Crystal  Functional  Remark  Interfacial work of separation [J/m^2]
Mg (0001) bonded to Ta-terminated TaN (10−11) (tungsten carbide type)  ML-r2SCAN+rVV10  this method failed a lab check  2.5
Cu (001) bonded to rhombohedral MoB2-type MoB2 (10−14)  ML-r2SCAN+rVV10  this method failed a lab check  3.3
Nb(110) on CaMoO4(001) (scheelite structure)  ML-r2SCAN+rVV10  this method failed a lab check  2.2
V(110) on ZnO(11−20) (wurtzite structure)  ML-r2SCAN+rVV10  this method failed a lab check  3.0
Co (0001) bonded to WC-terminated ζ-Fe2N-type W2C (110)  ML-r2SCAN+rVV10  this method failed a lab check  4.3
Ir (001) bonded to tugarinovite-type MoO2 (100)  ML-r2SCAN+rVV10  this method failed a lab check  2.4
Ag (001) bonded to Hf-terminated aluminium diboride-type HfB2 (0001)  ML-r2SCAN+rVV10  this method failed a lab check  3.3
V (110) bonded to rock salt-type HfC (001)  ML-r2SCAN+rVV10  this method failed a lab check  3.6
Cr (110) bonded to rutile-type RuO2 (110)  ML-r2SCAN+rVV10  this method failed a lab check  3.9
CuPd (110) bonded to rock salt-type TaC (110)  ML-r2SCAN+rVV10  this method failed a lab check  4.0
Tl (0001) bonded to C40-type VSi2 (0001)  ML-r2SCAN+rVV10  this method failed a lab check  1.3
Al (001) bonded to orthorhombic perovskite-type LaScO3 (010)  ML-r2SCAN+rVV10  this method failed a lab check  1.5
CuPd(110) on Al-ended V2AlC(0001) (211 MAX structure)  ML-r2SCAN+rVV10  this method failed a lab check  4.0
Sb (0001) bonded to Co2Si-type Ni2Si (101)  ML-r2SCAN+rVV10  this method failed a lab check  1.4
Y (0001) bonded to TaN (110) (rock salt type)  ML-r2SCAN+rVV10  this method failed a lab check  3.8
Cd(0001) on B-ended ScB2(11−21) (aluminium diboride structure)  ML-r2SCAN+rVV10  this method failed a lab check  1.8